Surrogate-model predictions

compound & functional & remark & work of separation [J m-2] \\
\hline
interface between NiAl(110) and SrMoO$_3$(110) (cubic perovskite type) & ML-r2SCAN+rVV10 & this method has passed no lab check, and failed one on pairs that react & 1.5 \\
hexagonal ScAl$_3$C$_3$(0001)/palmierite-type Ba$_3$V$_2$O$_8$(0001) & ML-r2SCAN+rVV10 & - & 1.6 \\
TiO$_2$(110) (P4$_2$/mnm)/tetragonal Ba$_2$ZrO$_4$(110) & ML-r2SCAN+rVV10 & - & 1.6 \\
layered LiNbO$_2$(0001)/orthorhombic LaOS(110) & ML-r2SCAN+rVV10 & - & 1.3 \\
I4/mmm K2HgO2(110) on P63/mmc BaNiO3(10-10) & ML-r2SCAN+rVV10 & - & 0.5 \\
hexagonal Cd(10$\bar{1}$0)/orthorhombic Fe$_3$Al$_2$Si$_4$(021) & ML-r2SCAN+rVV10 & - & 1.7 \\
cubic PbS(100)/SiO$_2$(100) (P4$_1$2$_1$2) & ML-r2SCAN+rVV10 & - & 1.7 \\
fcc Pd(111)/TiSi2-type RuAl$_2$(001) & ML-r2SCAN+rVV10 & this method failed a lab check: work of separation & 4.5 \\
P63/mmc Nb2AlC(0001) on P-62m Pd2Si(0001) & ML-r2SCAN+rVV10 & - & 4.4 \\
cubic Ba$_3$SnO(110)/palmierite-type Sr$_3$V$_2$O$_8$(01$\bar{1}$2) & ML-r2SCAN+rVV10 & this method failed a lab check: work of separation & 1.2 \\
phase III KNO$_3$(11$\bar{2}$0)/orthorhombic RuAs$_2$(010) & ML-r2SCAN+rVV10 & - & 0.7 \\
fcc Au(110)/orthorhombic Pd$_3$Te$_2$(110) & ML-r2SCAN+rVV10 & - & 1.9 \\
interface between Ir(001) and LaPO$_4$(001) (monazite type) & ML-r2SCAN+rVV10 & this method failed a lab check: a work of adhesion's change between two substrates & 0.9 \\
tetragonal CuAl$_2$(101)/hexagonal Ti(10$\bar{1}$0) & ML-r2SCAN+rVV10 & - & 3.7 \\
zircon-type NbBO$_4$(100)/orthorhombic Rb$_2$PtS$_2$(011) & ML-r2SCAN+rVV10 & - & 0.5 \\
I4/mmm NbPd3(101) on I-42m Cu2CdGeTe4(110) & ML-r2SCAN+rVV10 & this method failed a lab check: work of separation & 3.1 \\
Fm-3m TbTe(100) on P63/mmc MoSe2(0001) & ML-r2SCAN+rVV10 & this method failed a lab check: work of separation & 0.6 \\
orthorhombic CaZrO$_3$(010)/orthorhombic Sb$_2$S$_3$(100) & ML-r2SCAN+rVV10 & - & 0.6 \\
body-centered tetragonal In(110)/tetragonal AgTcO$_4$(101) & ML-r2SCAN+rVV10 & this method failed a lab check: work of separation & 0.9 \\
hexagonal NdGa$_2$(10$\bar{1}$1)/orthorhombic Ir$_2$Si(100) & ML-r2SCAN+rVV10 & - & 3.9 \\
I-42m Cu2CdSnS4(001) on R-3c LaAlO3(01-12) & ML-r2SCAN+rVV10 & - & 1.2 \\
β-Mn-type Mo$_3$Al$_2$C(110)/cubic RbAu(110) & ML-r2SCAN+rVV10 & this method failed a lab check: work of separation & 1.5 \\
cubic Ge(111)/monoclinic In$_2$Ge$_2$O$_7$(110) & ML-r2SCAN+rVV10 & - & 1.4 \\
hexagonal Sr(10$\bar{1}$0)/scheelite CaWO$_4$(112) & ML-r2SCAN+rVV10 & this method failed a lab check: work of separation & 0.8 \\
cubic SrO(100)/tetragonal AgIn$_5$Se$_8$(001) & ML-r2SCAN+rVV10 & - & 0.5 \\
P-3m1 ZrSe2(0001) on Pnma ScAlO3(110) & ML-r2SCAN+rVV10 & - & 0.3 \\
C15 PrMg$_2$(110)/cubic LuRh$_2$(100) & ML-r2SCAN+rVV10 & - & 3.4 \\
R-3 Pd20Te7(01-12) on Pm-3m LaMg(100) & ML-r2SCAN+rVV10 & - & 3.4 \\
orthorhombic CoAsS(100)/monoclinic Al$_2$O$_3$(100) & ML-r2SCAN+rVV10 & - & 0.5 \\
trigonal HfTe$_2$(0001)/bcc Li(110) & ML-r2SCAN+rVV10 & - & 1.2 \\
orthorhombic NiSi(001)/cubic Ca(111) & ML-r2SCAN+rVV10 & - & 2.4 \\
trigonal CaMg$_2$Bi$_2$(0001)/rhombohedral KLaTe$_2$(10$\bar{1}$1) & ML-r2SCAN+rVV10 & - & 0.4 \\